Estimates, from a fitted model

For each compound: ML-estimated lattice constant a [Å]; ML-estimated Young's modulus [GPa]; ML-estimated enthalpy of formation [eV/atom]; ML-estimated thermal conductivity k [W/(m K)]; ML-estimated volume per atom [Å³ per atom]
ZrSi<sub>3</sub> (Pm-3m, no. 221) = 3.869 208 -0.46 33.3 15.95
P42/nnm Na3P3Ag2 = 4.684 47.2 -0.35 1.60 21.5
NaCl-type thulium monophosphide = 5.591 155 -1.73 9.6 21.8
NiNbLiO<sub>4</sub> (P4<sub>3</sub>22, no. 95) = 5.690 163 -2.36 2.71 10.61
F-43m Zr4IrCd = 10.06 123 -0.46 5.8 21.0
R-3m KDySe2 = 4.188 62 -1.99 2.78 28.7
Cd<sub>0.2</sub>Mg<sub>0.8</sub>TiO<sub>3</sub> (R-3c, no. 167) = 5.261 238 -3.10 3.16 10.36
CuAlZn<sub>2</sub>S<sub>4</sub> (I-42m, no. 121) = 5.297 92 -1.05 4.43 19.05
Fe<sub>3</sub>Bi<sub>2</sub>Se<sub>2</sub> (I2<sub>1</sub>3, no. 199) = 7.42 56 -0.18 1.26 20.0
Os<sub>3</sub>MgC<sub>2</sub> (P6/mmm, no. 191) = 4.238 287 0.12 16.2 11.99
I-42m AgHg2InS4 = 6.098 40.6 -0.38 0.91 24.6
P63mc Al4GeC4 = 3.290 253 -0.15 12.1 11.70
PbTl<sub>3</sub>F<sub>5</sub> (P4<sub>1</sub>, no. 76) = 7.64 25.0 -1.91 0.59 20.7
AgSrSeH (P4/nmm, no. 129) = 4.285 64 -0.95 1.29 19.84
CrGaFe<sub>0.86</sub>Co<sub>1.14</sub> (F-43m, no. 216) = 5.833 196 -0.14 5.9 12.06
P63/mmc YMg2Au9 = 6.66 95 -0.45 29.6 17.81